Estimated by a model fitted to DFT

| Formula | Method | Remark | Work of separation [J/m²] |
|---|---|---|---|
| Ag(001) coating on WSi2(101) | ML-r²SCAN+rVV10 | this method has passed no lab check, and failed one on pairs that react | 2.32 |
| cubic Ni(111)/cubic Au(100) interface | ML-r²SCAN+rVV10 | - | 3.26 |
| orthorhombic ZnGeN2(100)/trigonal CaZn2As2(10-11) interface | ML-r²SCAN+rVV10 | - | 1.08 |
| rhombohedral RbHoO2(10-14)/trigonal SnSe2(0001) interface | ML-r²SCAN+rVV10 | - | 0.45 |